Estimates for ideal, clean interfaces

Calculations on tetragonal NbP(001) on a cubic Ni(111) substrate with surrogate r2SCAN+rVV10 yield a work of separation of 4.56 J/m².

Calculations on Fd-3m Fe3O4(110) on Pa-3 PtAs2(110) with surrogate r2SCAN+rVV10 (remark: this method failed a lab check: work of separation) yield a work of separation of 1.45 J/m².

Calculations on hexagonal MoP(0001) on a monoclinic NdSe$_{2}$(10$\bar{2}$) substrate with surrogate r2SCAN+rVV10 (remark: this method failed a lab check: work of separation) yield a work of separation of 2.7 J/m².

Calculations on cubic LaS(100) on a cubic GeTe(100) substrate with surrogate r2SCAN+rVV10 (remark: this method failed a lab check: work of separation) yield a work of separation of 1.39 J/m².

With surrogate r2SCAN+rVV10, we obtain for cubic NdCd(111) on a cubic Ge(100) substrate (remark: this method failed a lab check: work of separation) a work of separation of 2.51 J/m².

With surrogate r2SCAN+rVV10, we obtain for hexagonal Ru(10$\bar{1}$1) on a tetragonal ZrO$_{2}$(101) substrate (remark: this method failed a lab check: work of separation) a work of separation of 1.7 J/m².

Calculations on Pnma PtSi(100) on Fd-3m MgCu2(100) with surrogate r2SCAN+rVV10 yield a work of separation of 2.83 J/m².

Calculations on orthorhombic ZrSi$_{2}$(001) on a tetragonal IrO$_{2}$(100) substrate with surrogate r2SCAN+rVV10 yield a work of separation of 4.53 J/m².

With surrogate r2SCAN+rVV10, we obtain for hexagonal Be(0001) on a hexagonal TiB$_{2}$(10$\bar{1}$1) substrate a work of separation of 3.45 J/m².

Calculations on orthorhombic TaB(111) on a hexagonal AlB$_{2}$(10$\bar{1}$1) substrate with surrogate r2SCAN+rVV10 yield a work of separation of 3.97 J/m².

Calculations on Fe(110) on N-ended Ta2N(−12−11) (ε-Fe2N structure) with surrogate r2SCAN+rVV10 (remark: this method has passed no lab check, and failed one on pairs that react) yield a work of separation of 3.81 J/m².

With surrogate r2SCAN+rVV10, we obtain for R-3m Sb2Te3(0001) on P63/mmc BaAgSb(0001) a work of separation of 0.48 J/m².

Calculations on Im-3m Na(110) on Fd-3m MgCu2(111) with surrogate r2SCAN+rVV10 yield a work of separation of 1.32 J/m².

With surrogate r2SCAN+rVV10, we obtain for rhombohedral KErS$_{2}$(0001) on a cubic Rb$_{2}$TeCl$_{6}$(111) substrate a work of separation of 0.32 J/m².

Calculations on tetragonal Cu$_{2}$CdSnTe$_{4}$(001) on a tetragonal CaHBr(001) substrate with surrogate r2SCAN+rVV10 yield a work of separation of 0.17 J/m².

Calculations on hexagonal YGa$_{2}$(0001) on a TiO$_{2}$(101) (I4$_{1}$/amd) substrate with surrogate r2SCAN+rVV10 (remark: this method failed a lab check: work of separation) yield a work of separation of 2.51 J/m².

With surrogate r2SCAN+rVV10, we obtain for cubic RuS$_{2}$(100) on a cubic LiBr(100) substrate a work of separation of 0.72 J/m².

Calculations on Fd-3m LiGa(111) on P63/mmc C(0001) with surrogate r2SCAN+rVV10 yield a work of separation of 0.47 J/m².

Calculations on cubic HoTl(100) on a cubic ScB$_{12}$(100) substrate with surrogate r2SCAN+rVV10 yield a work of separation of 3.79 J/m².

Calculations on cubic LaSn$_{3}$(110) on a hexagonal PtSb(10$\bar{1}$1) substrate with surrogate r2SCAN+rVV10 yield a work of separation of 2.07 J/m².

With surrogate r2SCAN+rVV10, we obtain for P42/mnm TiO2(110) on P4/mmm K2PdCl4(100) a work of separation of 0.22 J/m².

With surrogate r2SCAN+rVV10, we obtain for I4/mcm BaTe2(112) on R-3m MgCN2(01-12) a work of separation of 0.46 J/m².

Calculations on cubic Pd$_{16}$S$_{7}$(110) on a cubic ZnSe$_{2}$(110) substrate with surrogate r2SCAN+rVV10 (remark: this method failed a lab check: work of separation) yield a work of separation of 1.68 J/m².

Calculations on cubic Ta(100) on a tetragonal Ca$_{4}$Sb$_{2}$O(001) substrate with surrogate r2SCAN+rVV10 (remark: this method failed a lab check: work of separation) yield a work of separation of 1.6 J/m².

With surrogate r2SCAN+rVV10, we obtain for cubic ScPt(110) on a monoclinic Te$_{2}$O$_{5}$(001) substrate (remark: this method failed a lab check: work of separation) a work of separation of 2.47 J/m².

Calculations on orthorhombic Y$_{4}$C$_{5}$(100) on an orthorhombic HfGeTe$_{4}$(010) substrate with surrogate r2SCAN+rVV10 (remark: this method failed a lab check: work of separation) yield a work of separation of 1.02 J/m².

Calculations on P4/mmm CuAu(001) on P4/nmm SmSF(001) with surrogate r2SCAN+rVV10 (remark: this method failed a lab check: work of separation) yield a work of separation of 1.56 J/m².

Calculations on tetragonal Ti$_{4}$O$_{5}$(100) on a cubic TaC(100) substrate with surrogate r2SCAN+rVV10 yield a work of separation of 1.96 J/m².

Calculations on the Mg(0001)–rock salt-structured TaN(001) interface with surrogate r2SCAN+rVV10 (remark: this method has passed no lab check, and failed one on pairs that react) yield a work of separation of 1.39 J/m².

With surrogate r2SCAN+rVV10, we obtain for orthorhombic FeAl$_{6}$(001) on a hexagonal Y$_{5}$Si$_{3}$(10$\bar{1}$0) substrate a work of separation of 2.63 J/m².

Calculations on P63/mmc WS2(0001) on Pnma SrH2(011) with surrogate r2SCAN+rVV10 yield a work of separation of 0.41 J/m².

With surrogate r2SCAN+rVV10, we obtain for R-3m Sr3V2O8(01-12) on R-3c LaAlO3(10-14) a work of separation of 1.2 J/m².